# Neural-network predictions for materials that may not exist

| Formula | Space group | Case | Method | Remark | Result |
|---|---|---|---|---|---|
| SrYGa3 | Cmcm, no. 63 | (110) surface | ML-DFT (r2SCAN) | - | work function Φ 3.40 eV |
| glassy Se-Ge-Te (23 at.% Ge and 15 at.% Te, balance Se) | - | - | ML-r2SCAN with HSE06's shift | a learned potential made the glass; this method failed a lab check | estimated band gap energy by the Tauc method 1.41 eV |
| Ho2C2Se | C2/c, no. 15 | (101) surface | an ML model of the study of adsorption in HSE06+D4 (starting from r2SCAN's structures) | - | energy change on hydrogen adsorption using the HSE06 hybrid functional with Grimme's D4 dispersion -0.14 eV |
| R-3m MgCN2 (01-12) contacted by Pm-3m YB6 (111) | - | - | ML-r2SCAN+rVV10 with HSE06 band edges | this method failed a lab check | Schottky barrier to the conduction band 2.13 eV |
| HfO2/crystalline Ti3Cd interface | - | - | ML-DFT (r2SCAN) | a learned potential made the glass; this method failed a lab check | effective metal work function 3.64 eV |
| MgZrZn | I4mm, no. 107 | (001) surface | ML-DFT (r2SCAN) | - | work function Φ 3.35 eV |
| glassy Se-Ge-Te-Si-Sb (34 at.% Ge, 12 at.% Te, 6 at.% Si and 6 at.% Sb, balance Se) | - | - | ML-hybrid DFT (HSE06) | a learned potential made the glass | estimated energy gap excluding band tails 1.76 eV |
| amorphous Al73Sb27 oxide | - | - | ML-DFT (r2SCAN) | a learned potential made the glass | energy of formation (E_form) -2.71 eV atom⁻¹ |